The numbers that follow are not calculations or measurements: all are machine-learned estimates of what the specified method would give. Some random noise has been added.

For a vacancy of O next to interstitial Ti in MgO (Fm-3m), ML-predicted HSE gives the binding energy (positive if they attract) (between neutral defects) as 2.88 eV.
We consider an iron–lithium defect pair (FeSr–LiSr) in tetragonal strontium titanium oxide, for which the ML-predicted HSE pairing energy (energy cost of separating the pair) for neutral pair from neutral constituents is 3.01 eV.
Method: ML-predicted HSE; property: E_bind (energy released on pairing) for neutral defects; structure: the zirconium-tantalum pair (Zr_i–Ta_i) in m-HfO2; value: -0.5 eV.
The predicted association energy (positive = bound) for neutral pair from neutral constituents for Au on Si's site next to Br on N's site in beta-Si3N4 (P63/m), using ML-predicted HSE, is 7.3 eV.
